{"compound": "MnCo2Ni9", "space_group": "P4/mmm", "method": "ML-DFT (r2SCAN)", "plasma frequency [eV]": 6.03}
{"compound": "Yb2CdGe2", "space_group": "P4/mbm", "method": "ML-DFT (r2SCAN)", "plasma frequency [eV]": 2.65}
{"compound": "tetragonal Y3Bi intermetallic", "space_group": "I-4", "method": "ML-DFT (r2SCAN)", "plasma frequency [eV]": 1.12}
{"compound": "monoclinic Al2 Ge3 La2", "space_group": "C2/m", "method": "ML-DFT (r2SCAN)", "plasma frequency [eV]": 2.55}
{"compound": "orthorhombic Cu3Au4Ga intermetallic", "space_group": "Pmma", "method": "ML-DFT (r2SCAN)", "plasma frequency [eV]": 6.89}
{"compound": "tetragonal LaAl28Sn7Rh4 intermetallic", "space_group": "P-4m2", "method": "ML-DFT (r2SCAN)", "plasma frequency [eV]": 3.07}
{"compound": "orthorhombic ScHf2Ga3 intermetallic", "space_group": "Imm2", "method": "ML-DFT (r2SCAN)", "plasma frequency [eV]": 3.49}
{"compound": "monoclinic CoCu3 intermetallic", "space_group": "C2/m", "method": "ML-DFT (r2SCAN)", "plasma frequency [eV]": 6.13}
{"compound": "orthorhombic Sr6PdPt5 intermetallic", "space_group": "Cmmm", "method": "ML-DFT (r2SCAN)", "plasma frequency [eV]": 2.49}
{"compound": "hexagonal Sb3 Sc10 Si3", "space_group": "P-62m", "method": "ML-DFT (r2SCAN)", "plasma frequency [eV]": 2.03}
{"compound": "trigonal barium aluminum nickel germanide (Ba3AlNiGe3)", "space_group": "P-31m", "method": "ML-r²SCAN, from the Fermi surface", "mean plasma frequency [eV]": 2.27}
{"compound": "orthorhombic CaMgPt2Ga4 intermetallic", "space_group": "Amm2", "method": "ML-DFT (r2SCAN)", "plasma frequency [eV]": 5.20}